Neural-network predictions for materials that may not exist

[ML-r2SCAN] LaYLu3CuAg13 (space group I4mm), (001) surface: γ_surf = 1.0 J m-2
[ML-r2SCAN+rVV10] monolayer GaTe on IrTe2: energy per unit area to separate the interface into unrelaxed slabs = 0.3 J m-2
[ML-r2SCAN] Ge2K2O6Zn (space group #20): electron effective mass = 0.4 mₑ
[ML-r2SCAN+rVV10] Ti-Ta-Au compound TiTa2Au3 (space group #71), (105) facet: work function Φ = 4.6 eV
[ML-HSE06] C12H8F2N2O2Os (space group #7): estimated E_gap = 3.4 eV
[ML-HSE06 + spin-orbit coupling] interface of AlxGa1−xSb (x = 0.5625) with AlxGa1−xSb (x = 0.8125), (001) orientation, at the in-plane lattice constant of In0.375Al0.625As (remark: this method failed a lab check): VBO (Al0.5625Ga0.4375Sb − Al0.8125Ga0.1875Sb) = 0.1 eV
[an ML model of a dielectric-dependent hybrid + spin-orbit coupling] interface of β-(InxGa1−x)2O3 (x = 0.125) with β-AlxIn1−xGaO3 (x = 0.5), (001) orientation, at the in-plane lattice constant of β-Al2O3 (remark: this method failed a lab check): VBO (β-In0.25Ga1.75O3 − β-Al0.5In0.5GaO3) = -0.3 eV
[ML-r2SCAN] Lu2C2O7 (space group R-3), neutral C vacancy, C-rich: formation energy E_f = 7.5 eV
[ML-r2SCAN] (021)-oriented As4SeTe5 surface (space group #8), from the bulk band edges: ionization potential (IP) = 4.9 eV
[ML-r2SCAN+rVV10] Cs4Ba3Y(CO3)4SeF3 (space group Pm), (001) surface: γ_surf = 0.4 J m-2
[ML-PBEsol] CaLaRu2Si2 (calcium lanthanum ruthenium silicide) (space group #99): K_0 = 65 GPa
[ML-r2SCAN+rVV10] a-Si49C33B14H4 (density 2.497 g/cm³) (remark: a learned potential made the glass): energy of formation ΔE_f = 0.2 eV/atom